Task: estimate the ML-r²SCAN+rVV10 result for melt-quenched amorphous Ge0.68Sb0.1Se0.22 (remark: a learned potential made the glass).
Answer: formation energy 0.07 eV/atom

Q: What does ML-DFT-r2SCAN give for a-Zr0.54Ni0.23P0.23 (remark: a learned potential made the glass)?
A: The formation energy is -0.78 eV/atom.

Task: estimate the ML-r²SCAN+rVV10 result for melt-quenched amorphous Pb0.27Se0.49S0.24 (remark: a learned potential made the glass).
Answer: formation energy -0.16 eV/atom

Task: estimate the ML-r²SCAN+rVV10 result for a-ZrO2-Y2O3-La2O3 (molar ratio 78.8:16.4:4.8) (remark: a learned potential made the glass).
Answer: formation energy -3.74 eV/atom

Task: estimate the ML-r²SCAN+rVV10 result for melt-quenched amorphous La0.63Ga0.28Zr0.09O1.545 (remark: a learned potential made the glass).
Answer: formation energy -3.28 eV/atom

Q: What does ML-r²SCAN+rVV10 give for melt-quenched amorphous strontium magnesium lanthanum oxynitride (Mg/(Sr+Mg+La) = 0.07, La/(Sr+Mg+La) = 0.04, N/(N+O) = 0.5) (remark: a learned potential made the glass)?
A: The formation energy is -1.72 eV/atom.

Task: estimate the ML-r²SCAN+rVV10 result for melt-quenched amorphous Ge0.33Te0.37Se0.3 (remark: a learned potential made the glass).
Answer: formation energy -0.05 eV/atom

Q: What does ML-r²SCAN+rVV10 give for melt-quenched amorphous Hf0.39Al0.38La0.23O1.695 (remark: a learned potential made the glass)?
A: The formation energy is -3.58 eV/atom.

Q: What does ML-r²SCAN+rVV10 give for melt-quenched amorphous Hf0.38Zr0.32Bi0.18Al0.12O1.85 (remark: a learned potential made the glass)?
A: The formation energy is -3.26 eV/atom.

Task: estimate the ML-r²SCAN+rVV10 result for melt-quenched amorphous Mg0.71Ta0.29O1.435 (remark: a learned potential made the glass).
Answer: formation energy -3.00 eV/atom

Q: What does ML-r²SCAN+rVV10 give for melt-quenched amorphous Zr0.26B0.68H0.06 (2.496 g/cm3) (remark: a learned potential made the glass)?
A: The formation energy is -0.30 eV/atom.

Q: What does ML-r²SCAN+rVV10 give for amorphous Hf49B33Cu18 oxide (remark: a learned potential made the glass)?
A: The formation energy is -3.02 eV/atom.

Q: What does ML-r²SCAN+rVV10 give for melt-quenched amorphous As0.3Sb0.48S0.22 (remark: a learned potential made the glass)?
A: The formation energy is 0.02 eV/atom.

Q: What does ML-r²SCAN+rVV10 give for a-TiO2-Lu2O3-GeO2-WO3 (molar ratio 64.3:17:10.5:8.2) (remark: a learned potential made the glass)?
A: The formation energy is -3.21 eV/atom.

Q: What does ML-r²SCAN+rVV10 give for amorphous As80Zr20 oxide (remark: a learned potential made the glass)?
A: The formation energy is -1.94 eV/atom.

Task: estimate the ML-r²SCAN+rVV10 result for melt-quenched amorphous In0.55Sr0.31Ga0.14O1.345 (remark: a learned potential made the glass).
Answer: formation energy -2.16 eV/atom

Task: estimate the ML-DFT-r2SCAN result for melt-quenched amorphous Y0.15B0.85 (remark: a learned potential made the glass).
Answer: formation energy -0.30 eV/atom

Q: What does ML-r²SCAN+rVV10 give for melt-quenched amorphous Nb0.77La0.12Sn0.11O2.33 (remark: a learned potential made the glass)?
A: The formation energy is -2.87 eV/atom.

Q: What does ML-DFT-r2SCAN give for melt-quenched amorphous Zr0.5Nb0.08B0.42 (remark: a learned potential made the glass)?
A: The formation energy is -0.34 eV/atom.

Task: estimate the ML-r²SCAN+rVV10 result for amorphous C67Ti33 oxide (remark: a learned potential made the glass).
Answer: formation energy -2.51 eV/atom

Task: estimate the ML-r²SCAN+rVV10 result for amorphous Ge72Y16Pb12 oxide (remark: a learned potential made the glass).
Answer: formation energy -2.03 eV/atom

Q: What does ML-DFT-r2SCAN give for amorphous B79Al21 (remark: a learned potential made the glass)?
A: The formation energy is -0.01 eV/atom.

Q: What does ML-r²SCAN+rVV10 give for amorphous C39H36Si25 at 2.379 g/cm³ (remark: a learned potential made the glass)?
A: The formation energy is 0.04 eV/atom.

Q: What does ML-r²SCAN+rVV10 give for melt-quenched amorphous Ge0.12Sb0.28Te0.28S0.32 (remark: a learned potential made the glass)?
A: The formation energy is -0.11 eV/atom.

Q: What does ML-r²SCAN+rVV10 give for melt-quenched amorphous Ge0.18As0.24Te0.12Se0.46 (remark: a learned potential made the glass)?
A: The formation energy is -0.07 eV/atom.

Q: What does ML-r²SCAN+rVV10 give for melt-quenched amorphous silicon aluminum oxynitride (Al/(Si+Al) = 0.24, N/(N+O) = 0.78) (remark: a learned potential made the glass)?
A: The formation energy is -1.50 eV/atom.

Task: estimate the ML-r²SCAN+rVV10 result for amorphous Sb29Te48Se23 (remark: a learned potential made the glass).
Answer: formation energy -0.03 eV/atom

Task: estimate the ML-DFT-r2SCAN result for a-Ni0.56Co0.19Zr0.1B0.15 (remark: a learned potential made the glass).
Answer: formation energy -0.14 eV/atom

Task: estimate the ML-r²SCAN+rVV10 result for amorphous Hf68Ca32 oxide (remark: a learned potential made the glass).
Answer: formation energy -3.63 eV/atom

Q: What does ML-r²SCAN+rVV10 give for melt-quenched amorphous Hf0.38Si0.36Zr0.19Y0.07O1.965 (remark: a learned potential made the glass)?
A: The formation energy is -3.43 eV/atom.

Q: What does ML-r²SCAN+rVV10 give for amorphous P41S28Se31 (remark: a learned potential made the glass)?
A: The formation energy is -0.05 eV/atom.

Task: estimate the ML-r²SCAN+rVV10 result for melt-quenched amorphous Zr0.61Ga0.31Ge0.08O1.845 (remark: a learned potential made the glass).
Answer: formation energy -3.05 eV/atom